Surrogate-model predictions

{"compound": "Ir(111) on N-terminated Ti₃AlN(111)", "method": "estimated r2SCAN+rVV10", "remark": "this method has passed no lab check, and failed one on pairs that react", "work of separation [J/m²]": 4.33}
{"compound": "Ni(111) on MoSi₂(110)", "method": "estimated r2SCAN+rVV10", "remark": "this method has passed no lab check, and failed one on pairs that react", "work of separation [J/m²]": 4.37}